Surrogate-model predictions

Compound	Space group	System	Method	Result
3C-SiC	-	interstitial As atoms [-1]	ML-estimated r2SCAN	migration barrier 1.89 eV
ZrO2	P42/nmc	vacancy-assisted Hf on Zr sites (with V_Zr) in charge state -4, tetragonal	ML-estimated HSE06	migration barrier 3.24 eV
GeO2	P3121	interstitial Br diffusion, α-quartz, charge +3	ML-estimated r2SCAN	long-range migration barrier 1.18 eV